Machine-learning estimates, not calculations

PdAs<sub>2</sub>(110)/Ge<sub>3</sub>N<sub>4</sub>(10-10); ML-estimated r²SCAN+rVV10 (remark: this method failed a lab check: work of separation); work of separation 2.04 J/m²
Nb<sub>3</sub>Au(100)/BaSe(100); ML-estimated r²SCAN+rVV10 (remark: this method failed a lab check: work of separation); work of separation 1.14 J/m²
Mo<sub>2</sub>N(001)/tetragonal YSi<sub>2</sub>(001); ML-estimated r²SCAN+rVV10; work of separation 3.04 J/m²
BaSnO<sub>3</sub>(110)/tetragonal PbTiO<sub>3</sub>(100); ML-estimated r²SCAN+rVV10; work of separation 1.81 J/m²